According to ML-r2SCAN with HSE06 band edges, the O-terminated diamond(111)–Pd5B2 interface (remark: this method failed a lab check) has an n-type SBH of 3.4 eV.

At the ML-r2SCAN with HSE06 band edges level, ScSe on ZnTe(001) (remark: this method failed a lab check) shows an n-type SBH of 1.1 eV.

According to ML-r2SCAN with HSE06 band edges, the α-Ga2O3(0001)–Ti5Sn3 interface (remark: this method failed a lab check) has an n-type SBH of 0.1 eV.

According to ML-r2SCAN with HSE06 band edges, the GaN(10-10)–IrSn interface (remark: this method failed a lab check) has an n-type SBH of 1.3 eV.

According to ML-r2SCAN with HSE06 band edges, the AlGaN2(0001)–W5Si3 interface (remark: this method failed a lab check) has an n-type SBH of 1.7 eV.

At the ML-r2SCAN with HSE06 band edges level, LaSe on GaN(10-10) (remark: this method failed a lab check) shows an n-type SBH of 0.8 eV.

According to ML-r2SCAN with HSE06 band edges, the InAlAs2(110)–ScNiSi interface (remark: this method failed a lab check) has an n-type SBH of 0.4 eV.

According to ML-r2SCAN with HSE06 band edges, the F-terminated diamond(111)–Sb interface (remark: this method failed a lab check) has an n-type SBH of 1.0 eV.